Surrogate-model predictions for possibly hypothetical materials

(301)-oriented tetragonal Al1 Mn3 Ni4 surface [I4/mmm] by ML-DFT-r2SCAN => work function 4.61 eV
(103)-oriented orthorhombic Bi2 C1 Hf3 surface [Immm] by ML-DFT-r2SCAN => adsorption energy of H by r2SCAN -0.51 eV
cubic Al1 Ba1 Cs1 F6 [F-43m] by ML-DFT-r2SCAN => hole mass 10.3 m_e
amorphous Zn48W35Ag17 oxide by ML-r2SCAN with HSE06's shift (remark: a learned potential made the glass; this method failed a lab check) => estimated Tauc gap 3.78 eV
triclinic O32 Si7 Sr16 W1 [P1] by ML-DFT-HSE06 => estimated band gap 2.34 eV
glassy Nb17.9Ba11Si7.2P1.9O35.9N26 by ML-DFT-r2SCAN (remark: a learned potential made the glass) => static dielectric constant 17.2
(10-11)-oriented hexagonal K6 Mg1 Te4 surface [P63mc] by ML-r2SCAN+rVV10 => surface energy 0.32 J/m²
Sn on SiGe(110) by ML-DFT-r2SCAN => interface energy 0.55 J/m²